Machine-learning estimates for real and hypothetical materials

Calculations on non-crystalline Pb₀.₆₉P₀.₃₁O₁.₄₇ with ML-r2SCAN+rVV10 (remark: a learned potential made the glass) yield a ΔE_form of -1.8 eV per atom.

With ML-r2SCAN+rVV10 with HSE06 band edges, we obtain for the Cmc2₁ Si₂N₂O(010)/P31c Si₃N₄(101̄0) heterointerface a VBO (Si₂N₂O relative to Si₃N₄) of -0.6 eV.

With ML-r2SCAN+rVV10, we obtain for SiSnTe2S8 [P2/m] (remark: without LO-TO splitting) a highest Γ-point phonon frequency of 465 cm-1.

With ML-r2SCAN+rVV10, we obtain for Tl(0001)/ilmenite-type ZnTiO₃(0001) (remark: this method failed a lab check) an interfacial work of separation of 0.7 J/m².

With ML-r2SCAN with HSE06 band edges, we obtain for a substitutional Ni impurity at the Zn site (Ni_{Zn}) in ZnMg₂Se₂S [Cmc2₁] (remark: further charges may be stable) a (−/0) thermodynamic transition level above the valence band edge of 2.7 eV.

With ML-r2SCAN+rVV10 with HSE06 band edges, we obtain for Bi(0001) on Hf-ended SrHfO3(101) (orthorhombic perovskite structure) an n-type Schottky barrier of 3.2 eV.

With ML-DFT-r2SCAN, we obtain for Sr2Zn15Al2 [R-3m] an E_f of -0.2 eV per atom.

With ML-r2SCAN with HSE06 band edges, we obtain for Ba vacancy in Ba14Ta7Cu7SnTe36 [Pma2] (remark: further charges may be stable) a (−/0) thermodynamic transition level above the valence band edge of 0.2 eV.